Neural-network predictions for known or invented materials (not calculations)

compound; symmetry; case; method; formation energy of a close antisite pair [eV]
In4 Os2 Sc5; Pbam, #55; Os and In on each other's sites, charge: 0; ML-r²SCAN; 1.7
Co2 P2 U1; P4/nmm, #129; P and Co on each other's sites, charge: 0; ML-r²SCAN; 2.9